Surrogate-model predictions

## 4H-SiC (space group P63mc), carbon-site vanadium neighboring silicon-site magnesium
estimated DFT-HSE06 results
association energy (Mg_Si⁻² + vanadium_C⁺¹ → (Mg_Si–vanadium_C)⁻¹, > 0 is attractive): 1.84 eV

## β-Ga2O3 (space group C2/m), Ta occupying one Ga site next to the K_Ga substitutional defect
estimated HSE06 results
charge-neutral pair binding energy: 5.97 eV

## monoclinic HfO2 (space group P21/c), nearest-neighbor pair of tin replacing a hafnium atom and an As_O substitution
ML-estimated HSE06 results
complex binding energy for total charge +3: 0.74 eV

## α-quartz SiO2, substitutional B on the Si site as a nearest neighbour of the Sb-on-Si substitution
ML-predicted HSE06 results
stabilization energy of the pair in B_Si(0) + Sb_Si(+1) → B_Si–Sb_Si(+1): 0.4 eV